the HfO2 (111) surface [#225] (from the bulk band edges) was studied in ML-r2SCAN meta-GGA, where its VBM depth below vacuum equals 7.16 eV.
Within ML-r2SCAN with HSE06's shift, Ge7As39Te36S18 glass (remark: a learned potential made the glass; this method failed a lab check) is found to have a predicted Tauc gap of 0.88 eV.